Approximate values from a learned model for possibly hypothetical materials (not simulated directly):

monoclinic Li2Sn(OH)6·2H2O [No. 14] by ML-r2SCAN and r2SCAN+rVV10 → electronic dielectric constant 2.5
orthorhombic SnO [No. 61] by ML-r2SCAN+rVV10 (remark: without LO-TO splitting) → highest Γ-point phonon frequency 562 1/cm
CdSiP2 [I-42d], Ga on Cd's site, in the growth that favours it most by ML-r2SCAN+rVV10 with HSE06 band edges (remark: further charges may be stable) → formation energy for E_F in the middle of the band gap 0.3 eV
orthorhombic Mn5CuB2Se8 [No. 25] by ML-r2SCAN meta-GGA → electrical resistivity at 300 K 93 uOhm cm
monoclinic Ba7RaCr16Te32 [No. 12] by ML-r2SCAN meta-GGA → formation energy from the elements -0.9 eV per atom
monoclinic Be2Zn2Sn5Te2O20 [No. 5] by ML-r2SCAN meta-GGA → modulus of elasticity in shear 75 GPa
TiCoZnSn [Pmmm] by ML-r2SCAN meta-GGA → formation energy from the elements -0.1 eV per atom
tetragonal Mg2Cu4Ga3Zn [No. 115] by ML-r2SCAN meta-GGA → modulus of elasticity in shear 29 GPa